Estimated by a model fitted to DFT

Fm-3m Pt(110) on P-6m2 WN(10-12) by ML-estimated r2SCAN+rVV10 → separation work 5.8 J/m²
Ce(111) on MoB2(10−14) (rhombohedral MoB2 structure) by ML-estimated r2SCAN+rVV10 (remark: this method has passed no lab check, and failed one on pairs that react) → ideal work of separation (W_sep) 3.5 J/m²
CuPd(110) in contact with Si-terminated W5Si3-type pentatungsten trisilicide (110) by ML-estimated r2SCAN+rVV10 (remark: this method has passed no lab check, and failed one on pairs that react) → ideal work of separation (W_sep) 3.6 J/m²
CuZn(110) in contact with MnP-type nickel monosilicide (111) by ML-estimated r2SCAN+rVV10 (remark: this method has passed no lab check, and failed one on pairs that react) → ideal work of separation (W_sep) 2.9 J/m²
orthorhombic strontium indate (101) on a hexagonal cadmium sulfide (11-20) substrate by ML-estimated r2SCAN+rVV10 → separation work 0.6 J/m²
hexagonal technetium(0001) on a cubic Mo3Ga(110) substrate by ML-estimated r2SCAN+rVV10 → separation work 5.2 J/m²
cubic titanium carbide (100) on a hexagonal dysprosium(10-10) substrate by ML-estimated r2SCAN+rVV10 → separation work 2.6 J/m²
tetragonal Ca4P2O(001) on a tetragonal copper gallium sulfide (110) substrate by ML-estimated r2SCAN+rVV10 → separation work 0.8 J/m²
Fm-3m Pd(100) on C2/m CoGe(110) by ML-estimated r2SCAN+rVV10 → separation work 3.7 J/m²
Imma NiFe2O4(100) [spinel (110)] on Pnma SrSnO3(001) by ML-estimated r2SCAN+rVV10 → separation work 3.1 J/m²
tetragonal Pd4Se(001) on a cubic ZrRu(100) substrate by ML-estimated r2SCAN+rVV10 → separation work 5 J/m²
cubic SrN2O6(100) on a tetragonal calcium peroxide (001) substrate by ML-estimated r2SCAN+rVV10 → separation work 0.4 J/m²
P6/mmm YGa2(0001) on R-3c Zr3O(0001) by ML-estimated r2SCAN+rVV10 → separation work 3.2 J/m²
cubic niobium carbide (100) on a cubic TmIn3(100) substrate by ML-estimated r2SCAN+rVV10 → separation work 2.2 J/m²
AgMg(110) in contact with silicon carbide (11−20) (4H type) by ML-estimated r2SCAN+rVV10 (remark: this method failed its lab check) → ideal work of separation (W_sep) 2 J/m²
cubic LaRh2(111) on a tetragonal V3S(101) substrate by ML-estimated r2SCAN+rVV10 → separation work 2.9 J/m²
orthorhombic YGe(010) on a rhombohedral sodium lutetium sulfide (0001) substrate by ML-estimated r2SCAN+rVV10 (remark: this method failed a lab check: work of separation) → separation work 0.5 J/m²
Fm-3m GeTe(100) on P63mc AlN(10-10) by ML-estimated r2SCAN+rVV10 → separation work 1.1 J/m²
Pnma Nb2C(100) on Pnma BiCuS2(001) by ML-estimated r2SCAN+rVV10 (remark: this method failed a lab check: work of separation) → separation work 2.8 J/m²
Fm-3m Ag(110) on R3c Ag3AsS3(11-20) by ML-estimated r2SCAN+rVV10 (remark: this method failed a lab check: work of separation) → separation work 1.3 J/m²
hexagonal thulium(0001) on a tetragonal Na2HgO2(001) substrate by ML-estimated r2SCAN+rVV10 (remark: this method failed a lab check: work of separation) → separation work 2.7 J/m²
orthorhombic BaCu4S3(010) on an orthorhombic silver copper sulfide (001) substrate by ML-estimated r2SCAN+rVV10 → separation work 0.5 J/m²
P-31m BaSb2O6(11-20) on Immm K2PtS2(011) by ML-estimated r2SCAN+rVV10 → separation work 0.7 J/m²
monoclinic Nb2Se(100) on a cubic PrCd(110) substrate by ML-estimated r2SCAN+rVV10 → separation work 1.8 J/m²
tetragonal CoPt(101) on a tetragonal ditungsten boride (101) substrate by ML-estimated r2SCAN+rVV10 → separation work 4.4 J/m²
Pt(001) on B-ended ScB2(0001) (aluminium diboride structure) by ML-estimated r2SCAN+rVV10 (remark: this method has passed no lab check, and failed one on pairs that react) → ideal work of separation (W_sep) 5.1 J/m²
hexagonal La10Si8O3(10-10) on a hexagonal Ti2InN(0001) substrate by ML-estimated r2SCAN+rVV10 → separation work 2.8 J/m²
Bi(0001) on TiSi2(001) (C54 structure) by ML-estimated r2SCAN+rVV10 (remark: this method has passed no lab check, and failed one on pairs that react) → ideal work of separation (W_sep) 1 J/m²
P6/mmm NbAu2(10-10) on Im-3m Nb(110) by ML-estimated r2SCAN+rVV10 → separation work 4.8 J/m²
cubic LaNi2(110) on a tetragonal copper indium telluride (110) substrate by ML-estimated r2SCAN+rVV10 (remark: this method failed a lab check: work of separation) → separation work 1.9 J/m²
hexagonal titanium(0001) on a monoclinic bismuth oxide (10-1) substrate by ML-estimated r2SCAN+rVV10 (remark: this method failed a lab check: work of separation) → separation work 3.9 J/m²
orthorhombic Cu3Sn(100) on a cubic HoTl(110) substrate by ML-estimated r2SCAN+rVV10 → separation work 2 J/m²